Task: estimate the ML-r2SCAN result for BaCdP$_{2}$S$_{7}$ (P-1).
Answer: static permittivity 10

Q: What does ML-r2SCANh give for Li$_{4}$Ca$_{2}$MgSn$_{2}$N$_{6}$ (C2/m)?
A: The static permittivity is 20.

Task: estimate the ML-r2SCAN+U and HSE06 result for MnIn$_{2}$WO$_{8}$ (Cmmm).
Answer: static permittivity 36

Task: estimate the ML-r2SCAN result for SrAl$_{2}$O(BO$_{3}$)$_{2}$ (P312).
Answer: static permittivity 5.7

Task: estimate the ML-r2SCAN and r2SCAN+rVV10 result for Ba$_{6}$ZnSe$_{6}$O$_{9}$ (C2/c).
Answer: static permittivity 13

Q: What does ML-r2SCAN give for InH$_{3}$ (indigane) (R-3c)?
A: The static permittivity is 13.

Q: What does ML-r2SCAN give for Rb$_{2}$Pm$_{2}$(SeO$_{3}$)$_{3}$F$_{2}$ (Cm)?
A: The static permittivity is 9.

Q: What does ML-r2SCAN give for ZnSnAsP (Pca21)?
A: The static permittivity is 14.